Task: estimate the ML-r²SCAN result for Nb5Pd4Si4 (space group I4/m, no. 87).
Answer: bare plasma frequency ωpl 2.52 eV

Q: What does ML-r²SCAN give for Ga5Co (space group P4/mmm, no. 123)?
A: The bare plasma frequency ωpl is 6.48 eV.

Task: estimate the ML-r²SCAN result for Mg2B4Ir3Os3 (space group Imm2).
Answer: bare plasma frequency ωpl 4.43 eV

Task: estimate the ML-r²SCAN result for Zr5Ir2 (space group C2/c, no. 15).
Answer: bare plasma frequency ωpl 2.10 eV